Machine-learning estimates, not calculations

Q: What does ML-estimated r²SCAN+rVV10 give for the Pm-3m YPt<sub>3</sub>(111)/Fm-3m copper(110) interface?
A: The work of separation is 3.39 J/m².

Q: What does ML-estimated r²SCAN+rVV10 give for the P6<sub>3</sub>/mmc copper(II) sulfide (0001)/P-3m1 MgAl<sub>2</sub>C<sub>2</sub>(10-11) interface (remark: this method failed a lab check: work of separation)?
A: The work of separation is 1.52 J/m².

Task: estimate the ML-estimated r²SCAN+rVV10 result for P63/mmc Mg(0001) on Pnma PrScO3(001) (remark: this method failed a lab check: work of separation).
Answer: work of separation 1 J/m²

Q: What does ML-estimated r²SCAN+rVV10 give for Pt<sub>3</sub>Sn(111) on vanadium carbide (001) (remark: this method has passed no lab check, and failed one on pairs that react)?
A: The work of separation is 2.11 J/m².

Q: What does ML-estimated r²SCAN+rVV10 give for the P6<sub>3</sub>/mmc Pt<sub>2</sub>Si<sub>3</sub>(0001)/Fm-3m cobalt disilicide (111) interface?
A: The work of separation is 3.7 J/m².

Task: estimate the ML-estimated r²SCAN+rVV10 result for the Pnma lead chloride (001)/R-3c gallium oxide (0001) interface.
Answer: work of separation 0.73 J/m²

Task: estimate the ML-estimated r²SCAN+rVV10 result for P63mc MoN(11-20) on P42/mnm MoO2(100).
Answer: work of separation 2.67 J/m²

Task: estimate the ML-estimated r²SCAN+rVV10 result for the Cmcm SrSn(010)/P6<sub>3</sub>/mmc cadmium(0001) interface.
Answer: work of separation 0.93 J/m²